Crystal & Symmetry & Theory & Remark & Result \\
\hline
hexagonal SnZr4N2S & P-6m2, no. 187 & ML-r²SCAN & - & bulk modulus 161 GPa \\
amorphous SiO2/HfO2 stack with an oxide layer whose cations are 75% tantalum and 25% lead & - & ML-r²SCAN & a learned potential made the glass; this method failed a lab check; the HfO2 is largely crystalline & threshold shift -0.38 V \\